Surrogate-model predictions

- ZrO2 (P42/nmc), C migration by the vacancy mechanism, tetragonal, on O's site, paired with a vacancy of O, charge -2: surrogate r2SCAN energy barrier for diffusion (excluding formation) 2.63 eV
- BAs, substitutional Re on the B sublattice diffusing with a B vacancy carrying total charge +1, zinc-blende: ML-predicted HSE06 kinetic barrier to long-range diffusion 3.93 eV
- ZnSe (F-43m), 0 state of Sn_Zn bound to a nearest-neighbour Zn vacancy, zinc-blende: estimated r2SCAN energy barrier for diffusion (excluding formation) 1.64 eV
- WSe2 (P63/mmc), Ta atom at an interstitial site with charge +1, bulk 2H: ML-HSE06 long-range migration barrier 1.64 eV
- WS2 (P63/mmc), interstitial Ga diffusion, bulk 2H, charge -1: estimated r2SCAN kinetic barrier to long-range diffusion 1.24 eV
- TaN (P-6m2), In on the N site paired with a N vacancy, WC-type: surrogate r2SCAN long-range migration barrier 5.17 eV
- GaP (F-43m), calcium migration by the vacancy mechanism, zinc-blende, on Ga's site, paired with a vacancy of Ga, charge -4: ML-estimated r2SCAN hopping barrier for long-range diffusion 2.18 eV
- Al2O3 (R-3c), Ta substituting Al and migrating via a Al vacancy, q = -1, corundum: estimated r2SCAN diffusion barrier 2.75 eV
- GaN (P63mc), -4 state of Cd(Ga) diffusing via V(Ga), wurtzite: surrogate r2SCAN diffusion barrier 2.17 eV
- Sc2O3 (Ia-3), fluorine migration by the vacancy mechanism, bixbyite, on O's site, paired with a vacancy of O, charge +3: ML-predicted HSE06 migration barrier 1.05 eV
- AlN, Ta_Al + V_Al complex carrying total charge -1, wurtzite: ML-estimated HSE06 migration barrier 3.02 eV
- SiO2, As on the O site paired with a O vacancy carrying total charge +1, α-quartz: surrogate r2SCAN energy barrier for diffusion (excluding formation) 3.99 eV
- CdTe, -1 state of B(i), zinc-blende: ML-predicted r2SCAN rate-limiting migration barrier 0.77 eV
- hafnon, HfSiO4, Sc interstitial, q = +3: ML-estimated r2SCAN migration barrier 0.74 eV
- Si (Fd-3m), interstitially diffusing W in the +1 charge state, diamond-cubic: ML-HSE06 migration enthalpy 1.86 eV
- In2O3, Pd on interstitial sites with charge +3, bixbyite: ML-r2SCAN long-range migration barrier 1.13 eV